crystal	functional	remark	W_sep [J/m²]
Zn(0001)/TiAl-terminated Ti3AlN(001) stack	ML-r2SCAN+rVV10	this method failed a lab check	2.27
Fe(110)/polar orthorhombic hafnia-type HfO2(110) stack	ML-r2SCAN+rVV10	this method failed a lab check	2.01
Pt(001)/B-terminated TiB2(0001) stack	ML-r2SCAN+rVV10	this method failed a lab check	4.88
TiAl(101)/HfSi2(111) stack	ML-r2SCAN+rVV10	this method failed a lab check	3.01
Ir(111)/HfSi2(101) stack	ML-r2SCAN+rVV10	this method failed a lab check	4.47
Ga(010)/VSi2(0001) stack	ML-r2SCAN+rVV10	this method failed a lab check	2.20
Ag(111)/C-terminated MoC(0001) stack	ML-r2SCAN+rVV10	this method failed a lab check	2.71
Ir(111) on OsO2(110) (rutile structure)	ML-r2SCAN+rVV10	this method failed a lab check	2.18
Mo(110)/O-terminated PdCoO2(0001) stack	ML-r2SCAN+rVV10	this method failed a lab check	4.39
Sb(0001)/Y-terminated YB2(11−21) stack	ML-r2SCAN+rVV10	this method failed a lab check	1.42
TiN(001) on Li2O(111) (antifluorite structure)	ML-r2SCAN+rVV10	this method failed a lab check	0.74
TiN(001)/MgWO4(010) stack	ML-r2SCAN+rVV10	this method failed a lab check	0.81